Crystal & Functional & Unrelaxed work of separation [J/m²] \\
\hline
monolayer TiS3 on Ru(10-11) & ML-r2SCAN+rVV10 & 4.17 \\
1L-PtTe$_2$ contacted by Nb(110) & ML-r2SCAN+rVV10 & 2.02 \\
monolayer Bi2Se3 on Au(110) & ML-r2SCAN+rVV10 & 0.82 \\
monolayer α-In2Se3 (tetrahedral In down) on In(101) & ML-r2SCAN+rVV10 & 0.32 \\
1L-WSSe (Se side down) contacted by Td-WTe$_2$ & ML-r2SCAN+rVV10 & 0.27 \\
monolayer GaS on As(0001) & ML-r2SCAN+rVV10 & 0.22 \\
1L-MoSSe (Se side down) contacted by Ti$_2$CCl$_2$ & ML-r2SCAN+rVV10 & 0.29 \\
1L-WSe$_2$ contacted by VN(100) & ML-r2SCAN+rVV10 & 0.53 \\